1. SnMg₅O₆ (space group No. 12): ML-r2SCAN+rVV10 estimated lowest direct bandgap including spin-orbit interaction 2.89 eV
2. Bi4O5Cl2 (space group P21/c): ML-r2SCAN+rVV10 estimated lowest direct bandgap including spin-orbit interaction 2.86 eV
3. DySeO₃Cl (space group No. 62): ML-HSE (remark: 4f levels left out) estimated lowest direct bandgap including spin-orbit interaction 6.10 eV
4. InRhTeO6 (space group P-31c): ML-HSE estimated lowest direct bandgap including spin-orbit interaction 2.59 eV
5. Rb7PbBi2B15O30 (space group R32): ML-HSE estimated lowest direct bandgap including spin-orbit interaction 3.98 eV
6. Ga14H11IN2S (space group P-1): ML-r2SCAN+rVV10 estimated lowest direct bandgap including spin-orbit interaction 1.59 eV
7. CuFrS (space group No. 63): ML-HSE estimated lowest direct bandgap including spin-orbit interaction 2.33 eV
8. RbTlHVO3 (space group C2): ML-r2SCAN+rVV10 estimated lowest direct bandgap including spin-orbit interaction 3.46 eV
9. CsRhF4 (space group P-1): ML-r²SCAN estimated lowest direct bandgap including spin-orbit interaction 1.70 eV
10. Mo₂YbCsO₈ (space group No. 164): ML-HSE estimated lowest direct bandgap including spin-orbit interaction 4.26 eV
11. Rb₂CsTeF (space group No. 123): ML-r2SCAN+rVV10 estimated lowest direct bandgap including spin-orbit interaction 2.29 eV
12. Cs3Pb2N7O21 (space group P-1): ML-r²SCAN estimated lowest direct bandgap including spin-orbit interaction 3.54 eV
13. Rb3Ga2TlCl6 (space group C2/m): ML-r2SCAN+rVV10 estimated lowest direct bandgap including spin-orbit interaction 3.60 eV
14. Ca3Al4O9 (space group Cmm2): ML-GW (G0W0 from r2SCAN) estimated lowest direct bandgap including spin-orbit interaction 7.09 eV
15. KHTeO₂ (space group No. 52): ML-r²SCAN estimated lowest direct bandgap including spin-orbit interaction 3.68 eV
16. PbRaCl₄ (space group No. 129): ML-r2SCAN+rVV10 estimated lowest direct bandgap including spin-orbit interaction 3.39 eV
17. Rb₂Cs₄Ge₃Te₉O₃₆ (space group No. 166): ML-r²SCAN estimated lowest direct bandgap including spin-orbit interaction 1.89 eV
18. Bi₂AcO₄Cl (space group No. 123): ML-HSE estimated lowest direct bandgap including spin-orbit interaction 2.39 eV
19. BeKCsH₄ (space group No. 63): ML-r²SCAN estimated lowest direct bandgap including spin-orbit interaction 4.29 eV
20. Mg₇SiN₆ (space group No. 72): ML-r²SCAN estimated lowest direct bandgap including spin-orbit interaction 2.34 eV
21. CrTm₂O₆ (space group No. 41): ML-r²SCAN (remark: 4f levels left out) estimated lowest direct bandgap including spin-orbit interaction 1.98 eV
22. AlZnPS (space group No. 160): ML-HSE estimated lowest direct bandgap including spin-orbit interaction 3.14 eV
23. ThCu₂Tl₂Se₄ (space group No. 12): ML-r2SCAN+rVV10 estimated lowest direct bandgap including spin-orbit interaction 1.13 eV
24. TaNaCs₂O₄ (space group No. 44): ML-HSE estimated lowest direct bandgap including spin-orbit interaction 5.60 eV
25. CuKAsO₄ (space group No. 4): ML-HSE estimated lowest direct bandgap including spin-orbit interaction 3.85 eV
26. CdMgTe₂ (space group No. 33): ML-r2SCAN+rVV10 estimated lowest direct bandgap including spin-orbit interaction 1.89 eV
27. RbMgAlP2 (space group P2/c): ML-HSE estimated lowest direct bandgap including spin-orbit interaction 2.38 eV
28. RhInSe₃ (space group No. 63): ML-r²SCAN estimated lowest direct bandgap including spin-orbit interaction 0.58 eV
29. CsZnRhF6 (space group Imma): ML-r²SCAN estimated lowest direct bandgap including spin-orbit interaction 1.62 eV
30. WGaN₃ (space group No. 166): ML-HSE estimated lowest direct bandgap including spin-orbit interaction 2.43 eV
31. CdHgSeS (space group No. 160): ML-r2SCAN+rVV10 estimated lowest direct bandgap including spin-orbit interaction 0.11 eV
32. AuTaO₅Se (space group No. 9): ML-HSE estimated lowest direct bandgap including spin-orbit interaction 2.75 eV